Estimated by a model fitted to DFT

1. monoclinic HfO2, As on the Hf sublattice and one Ti atom in place of a host Hf atom on neighbouring sites: ML-HSE06 binding energy when E_F lies at the conduction band's bottom -0.67 eV